Learned estimates of DFT results for possibly hypothetical materials (not calculations):

Bi2Se3 [R-3m, #166], indium atom occupying a selenium lattice site, growth conditions giving the lowest defect formation energy by ML-r2SCAN+rVV10 with HSE06 band edges (remark: further charges may be stable) → formation energy with Fermi level in mid gap 1.03 eV
CuZn3GaBr5 [P1, #1], silicon atom occupying a gallium lattice site by an ML model of the study of a defect (r2SCAN, against HSE06's band edges) (remark: further charges may be stable) → defect's formation energy in mid-gap, under the growth that favours it 1.67 eV
TaON [C2/m, #12], arsenic interstitial by an ML model of the study of a defect (r2SCAN, against HSE06's band edges) (remark: further charges may be stable) → defect's formation energy in mid-gap, under the growth that favours it 0.98 eV
Ag2CdSnSe2S2 [Fmm2], Sb on Se's site, in the growth that favours it most by ML-r2SCAN+rVV10 with HSE06 band edges (remark: further charges may be stable) → formation energy with Fermi level in mid gap 1.55 eV